Neural-network predictions for real and hypothetical materials

We ran ML-HSE06 on MgNi2OsSi4 (space group P-1) and found that its estimated electronic band gap is 0.0 eV.

When triclinic BaO16P4PbRu2 (space group P-1, no. 2) is calculated with ML-DD-r2SCANH with spin-orbit coupling, the estimated electronic band gap is 2.7 eV.

When tetragonal KN2Nb (space group I-42d, no. 122) is calculated with ML-HSE06, the estimated electronic band gap is 3.0 eV.

When CsMgBi (space group P213) is calculated with ML-HSE06, the estimated electronic band gap is 1.0 eV.

When tetragonal Eu2N2Rh (space group I4/mmm, no. 139) is calculated with ML-HSE06, the estimated electronic band gap is 0.0 eV.

When tetragonal In5KTe8 (space group I-4m2, no. 119) is calculated with ML-HSE06, the estimated electronic band gap is 1.2 eV.

We ran ML-HSE06 on rhombohedral Ca2CrHg6O24Re4Sc3 (space group R-3, no. 148) and found that its estimated electronic band gap is 0.4 eV.

We ran ML-HSE06 on orthorhombic F6MnNb (space group Fdd2, no. 43) and found that its estimated electronic band gap is 2.4 eV.